CsKBaZrO5 (Cmcm, orthorhombic) was studied in ML-r2SCAN meta-GGA, where its optical dielectric constant equals 3.15. ordered Si0.5Sn0.25Ge0.25 (I2_12_12_1, orthorhombic) was studied in ML-HSE06 hybrid DFT, where its optical dielectric constant equals 14.4. Within ML-r2SCAN meta-GGA, Ag2CdAl2S5 (I-42d, tetragonal) is found to have a high-frequency dielectric constant ε_∞ (r2SCAN) of 5.25. Within ML-r2SCAN meta-GGA, Na2MgSnS4 (P2_1, monoclinic) is found to have a high-frequency dielectric constant ε_∞ (r2SCAN) of 3.92. Ra(BrO3)2 (Cc) was studied in ML-r2SCAN meta-GGA, where its optical dielectric constant equals 2.97. Within ML-r2SCAN meta-GGA, Ca3WO6 (C2/m) is found to have an optical dielectric constant of 3.97. Mg2Si4S9 (P-1, triclinic) was studied in ML-r2SCAN meta-GGA, where its optical dielectric constant equals 4.65. Within ML-r2SCANh, Mg2CdO3 (P2_1/c, monoclinic) is found to have an optical dielectric constant of 3.64. Cs4PdAs2S8 (P-1) was studied in ML-HSE06 hybrid DFT, where its optical dielectric constant equals 3.84. Ba2MoN3 (P-1, triclinic) was studied in ML-r2SCAN meta-GGA, where its high-frequency dielectric constant ε_∞ (r2SCAN) equals 6.65. AlSi4BiH4O9 (R3c, rhombohedral) was studied in ML-r2SCAN meta-GGA, where its high-frequency dielectric constant ε_∞ (r2SCAN) equals 2.62. Ca2Mo3O8 (P6_3mc, hexagonal) was studied in ML-r2SCANh, where its optical dielectric constant equals 4.64. Within ML-HSE06, on the structure from r2SCAN, HoTlAu6O12 (P4mm, tetragonal) is found to have an ε_∞ (HSE06) of 5.52. Ca3CS4 (Pmm2, orthorhombic) was studied in ML-HSE06 hybrid DFT, where its optical dielectric constant equals 4.72. Ga2MoO6 (Pbcn, orthorhombic) was studied in ML-r2SCAN and r2SCAN+rVV10, where its optical dielectric constant equals 5.66. Within ML-HSE06 hybrid DFT, C8H18N3OP (P-1) is found to have an optical dielectric constant of 2.50.